# Machine-learning estimates for real and hypothetical materials (not first-principles results)

P3̄m1 SrMg₂N₂ (0001) covered by Pm3̄m RuAl (110)
functional: ML-r2SCAN+rVV10 with HSE06 band edges
remark: this method failed a lab check
ΦBn: 1.8 eV

PdSe₂ monolayer/In (101) interface
functional: ML-r2SCAN+rVV10 with HSE06 band edges
remark: this method failed a lab check
ΦBn: 0.6 eV

nickel containing dissolved bromine at 550 kelvin
functional: ML-r2SCAN meta-GGA
free energy change per solute atom on segregation from the bulk to grain boundaries: -1.3 eV

NaTaO₃/NaSbO₃ interface on a (001) Ca₀.₅Pb₀.₅Zr₀.₅Ge₀.₅O₃ substrate
functional: an ML model of a dielectric-dependent hybrid + SOC
remark: this method failed a lab check
VBO (NaTaO₃ − NaSbO₃): 0.5 eV

amorphous La66Al30Sc4 oxide
functional: ML-r2SCAN meta-GGA
remark: a learned potential made the glass
energy of formation: -3.4 eV/atom

KNbO₃/Sr₀.₅Pb₀.₅Zr₀.₅Ti₀.₅O₃ interface on a (001) BaSn₀.₅Ge₀.₅O₃ substrate
functional: an ML model of a dielectric-dependent hybrid + SOC
remark: this method failed a lab check
CBO (Sr₀.₅Pb₀.₅Zr₀.₅Ti₀.₅O₃ − KNbO₃): 1.3 eV

orthorhombic MoGaAs [Fdd2]
functional: ML-r2SCAN meta-GGA
shear elastic modulus: 96 GPa

a-Ge₁₃Si₁₆Se₇₁ (at.%)
functional: ML-r2SCAN+D3
remark: a learned potential made the glass
energy of formation: -0.3 eV/atom

Zn2Ir2W3MoS16 [P-1]
functional: ML-G0W0 with spin-orbit coupling
predicted band gap: 1.6 eV

F4̄3m GaSb (110) with a Pnma GdAlO₃ (100) overlayer
functional: ML-r2SCAN+rVV10
remark: this method failed a lab check
interface separation energy: 0.7 J m⁻²

monolayer α-In2Se3 (tetrahedral In down) on Os(10-10)
functional: ML-r2SCAN+rVV10
energy per unit area to separate the interface into unrelaxed slabs: 4.0 J m⁻²

tetragonal Be₃As₂ [I4̄2d], (110) surface plane
functional: ML-r2SCAN+rVV10
E_vac − E_VBM: 5.0 eV